Estimates for ideal, clean interfaces

| Compound | Functional | Separation work [J/m^2] |
|---|---|---|
| film of Ta3AlC2(0001) on HfSi2(010) | ML-estimated r2SCAN+rVV10 | 5.22 |